Sr4IrAu3 [P4/mmm]
functional: ML-DFT (r2SCAN)
reflectance (633 nm): 52 %

LaCuZn11 [C2/m]
functional: ML-DFT (r2SCAN)
reflectance (633 nm): 69 %

Mg2Pt5Si3 [Ibam]
functional: ML-DFT (r2SCAN)
reflectance (633 nm): 57 %

Y2SrSi3Ge4 [P-4m2]
functional: ML-DFT (r2SCAN)
reflectance (633 nm): 64 %

Pd9Ge2Sb [P4/mmm]
functional: ML-DFT (r2SCAN)
reflectance (633 nm): 68 %

Ca2CuIn3 [Pmm2]
functional: ML-DFT (r2SCAN)
reflectance (633 nm): 66 %

NbV5Sn2 [P-4m2]
functional: ML-DFT (r2SCAN)
reflectance (633 nm): 57 %

TcAl [Im-3m]
functional: ML-DFT (r2SCAN)
reflectance (633 nm): 59 %

V4Co6Cu4AgPt4 [R-3m]
functional: ML-DFT (r2SCAN)
reflectance (633 nm): 64 %

Sc2Pt9Ba [P4/mmm]
functional: ML-DFT (r2SCAN)
reflectance (633 nm): 54 %

V2Cd2C [P-3m1]
functional: ML-DFT (r2SCAN)
reflectance (633 nm): 59 %

Y2Rh3IrSi4 [P-4m2]
functional: ML-DFT (r2SCAN)
reflectance (633 nm): 52 %

TaNb3V2O4 [C2221]
functional: ML-DFT (r2SCAN)
reflectance (633 nm): 55 %

MgTiZn2 [Fm-3m]
functional: ML-DFT (r2SCAN)
reflectance (633 nm): 49 %

HfSb [Pmmn]
functional: ML-r2SCAN+rVV10
reflectance (633 nm): 48 %

Pd3PtTe12 [P4/mmm]
functional: ML-DFT (r2SCAN)
reflectance (633 nm): 76 %

TiMnMoNi [F-43m]
functional: ML-DFT (r2SCAN)
reflectance (633 nm): 60 %

Ir9Ge2Sb [P4/mmm]
functional: ML-DFT (r2SCAN)
reflectance (633 nm): 59 %

O2YAlN [P4/mmm]
functional: ML-DFT (r2SCAN)
reflectance (633 nm): 27 %

Pd3PtB2 [Pm]
functional: ML-DFT (r2SCAN)
reflectance (633 nm): 46 %

Ti2WAu [P4/mmm]
functional: ML-DFT (r2SCAN)
reflectance (633 nm): 56 %

Al3Cu9Te3Mo2W2 [C2]
functional: ML-DFT (r2SCAN)
reflectance (633 nm): 50 %

CuInSb [F-43m]
functional: ML-DFT (r2SCAN)
reflectance (633 nm): 70 %

Mn2As3 [C2/m]
functional: ML-DFT (r2SCAN)
reflectance (633 nm): 54 %